# ML estimates for possibly hypothetical materials (not simulated directly)

| compound | method | remark | effective work function [eV] |
|---|---|---|---|
| Sr3La on amorphous ZrO2 | ML-DFT (r2SCAN) | a learned potential made the glass; this method failed a lab check | 3.5 |